A fitted model's guesses for possibly hypothetical materials.

Compound & Symmetry & Theory & Remark & Result \\
\hline
InGaAs$_{2}$ (110)–YGa$_{2}$ interface & - & ML-r2SCAN with HSE06 band edges & this method failed a lab check & hole barrier 0.69 eV \\
SrTa$_{4}$O$_{11}$ (11-20) grown on Si (111) & - & ML-r2SCAN+rVV10 with HSE06 band edges & - & conduction offset (film less substrate) 0.24 eV \\
Mg2 Pd2 Y1 & P-1 & ML-r2SCAN & - & elastic constant (C33) 113 GPa \\
calcium gallate & Fd-3m & ML-r2SCAN & - & vibrational free energy (100 K) 64.4 meV/atom \\